Estimated by a model fitted to DFT

* FePt(101) on a Rb2TeCl6(111) substrate: estimated r2SCAN+rVV10 (remark: this method failed a lab check: work of separation) work of separation 0.59 J/m²
* PtSb(10-10) on a CaF2(111) substrate: estimated r2SCAN+rVV10 (remark: this method failed a lab check: work of separation) work of separation 0.22 J/m²
* LaTe(100) on an InSb(110) substrate: estimated r2SCAN+rVV10 (remark: this method failed a lab check: work of separation) work of separation 0.94 J/m²
* F-43m ZnS(110) on P2/c LuTaO4(010): estimated r2SCAN+rVV10 work of separation 0.48 J/m²
* TbMg(100) on a Hf5Ge3(10-10) substrate: estimated r2SCAN+rVV10 work of separation 2.93 J/m²
* I4/mmm In(110) on Fm-3m LaSb(100): estimated r2SCAN+rVV10 work of separation 0.89 J/m²
* α-W(110) on a TiW(111) [bcc (111)] substrate: estimated r2SCAN+rVV10 work of separation 4.94 J/m²
* P63mc Ru7B3(0001) on Pnnm Zr2Se(010): estimated r2SCAN+rVV10 work of separation 4.37 J/m²
* P6/mmm NbAu2(10-10) on P63/mmc Ti2GaC(0001): estimated r2SCAN+rVV10 work of separation 4.44 J/m²
* I4/mmm NbGa3(101) on C2/m TaTe2(20-1): estimated r2SCAN+rVV10 work of separation 1.06 J/m²
* Fm-3m Pb(100) on C2/m NbAs2(001): estimated r2SCAN+rVV10 work of separation 1.47 J/m²
* YbHg(111) on a TiW(110) [bcc (110)] substrate: estimated r2SCAN+rVV10 work of separation 2.44 J/m²
* LaGa2(10-12) on a TiSi(110) substrate: estimated r2SCAN+rVV10 work of separation 2.21 J/m²
* ScPdSb(110) on a SrN2O6(110) substrate: estimated r2SCAN+rVV10 work of separation 0.83 J/m²
* Cr2O3(01-12) on a SnNb2O6(100) substrate: estimated r2SCAN+rVV10 work of separation 0.82 J/m²
* Sr(001) on Sr-ended SrMoO3(001) (cubic perovskite structure): estimated r2SCAN+rVV10 (remark: this method has passed no lab check, and failed one on pairs that react) work of separation 0.68 J/m²